Approximate values from a learned model for real and hypothetical materials (not calculations)

[ML-DD-RSH-CAM] InGaO3 (R-3, no. 148), Na in an interstitial position (Na_i) (remark: further charges may be stable): donor ionization energy (+/0) = 0.23 eV
[ML-r2SCAN + spin-orbit coupling] KLiTeF6 (P-31c): SOC-induced conduction-band spin splitting = 0.0 meV
[ML-DFT-HSE06] CdBeSe2 (P-1, no. 2): electronic polarizability α_e = 13.2 Å³ per formula unit
[ML-DFT-r2SCAN] Mo3Se4 (C2/m, no. 12): C33 = 174 GPa
[ML-r2SCAN+rVV10] InAuTe4 (C2/m): resistivity × MFP along the best axis = 14.4 ×10⁻¹⁶ Ω m²
[ML-DFT-HSE06] KAuS3 (C2/c, no. 15): predicted direct gap E_g,dir with spin-orbit coupling included = 2.85 eV
[ML-DFT-r2SCAN] YMgZr2N (P4/mmm, no. 123): Fermi-level density of states = 0.517 per eV per atom
[ML-HSEsol] Cd5O2(AsO3)(AsO4) (P1, no. 1): volume per atom = 14.3 Å³/atom